Surrogate-model predictions

With ML-predicted HSE06, we obtain for the titanium–potassium complex (Ti(Si)–K(i)) in 4H-SiC a binding energy (positive if they attract) (Fermi level at the valence band's top) of 0.39 eV.
With ML-estimated HSE06, we obtain for the vacancy–beryllium complex (V(O)–Be(i)) in HfO2 (space group Pca21, orthorhombic) a binding energy (positive if they attract) (v_O(-2) + Be_i(-2) → v_O–Be_i(-4)) of 1.02 eV.
With surrogate HSE06, we obtain for K on In's site next to Si on In's site in bixbyite In2O3 (space group Ia-3) a binding energy (positive if they attract) (K_In(0) + Si_In(+1) → K_In–Si_In(+1)) of 1.23 eV.
With ML-HSE06, we obtain for the zinc–zirconium complex (Zn(Ga)–Zr(Ga)) in wurtzite GaN a binding energy (positive if they attract) (Zn_Ga(-1) + Zr_Ga(+1) → Zn_Ga–Zr_Ga(0)) of 0.57 eV.